Predictions of a model fitted to DFT for known or invented materials (not first-principles results):

ML-DFT-r2SCAN run on Au alloyed with S (T = 500 K) finished: free energy of grain boundary segregation = -0.69 eV